Q: What does ML-r²SCAN give for rhombohedral ZrTh6HfO16 (R-3m)?
A: The heat of formation is -3.92 eV/atom.

Task: estimate the ML-r2SCAN+D3 result for amorphous As46Sb12Se38S4 (remark: a learned potential made the glass).
Answer: predicted band gap excluding tail states 1.51 eV

Q: What does ML-r²SCAN give for amorphous Ta85Co15 oxide (remark: a learned potential made the glass)?
A: The dielectric constant κ (static) is 18.6.

Q: What does ML-r2SCAN with HSE06 band edges give for the LaIr2–Si(111) interface, with segregated Zn (remark: this method failed a lab check)?
A: The Schottky barrier Φn is 0.59 eV.